ML estimates:

Calculations on Hf4MnAl2Ir (I222) with ML-r2SCAN yield a G of 68 GPa.